formula	symmetry	method	result
Ag3 Pt2(0001) surface	R3̄m	ML-r2SCAN meta-GGA	ΔE_CO* (r2SCAN) -0.37 eV
Sb5 Sc4 Ti1(110) surface	I4/mmm	ML-RPBE	DFT-RPBE OH adsorption energy -1.06 eV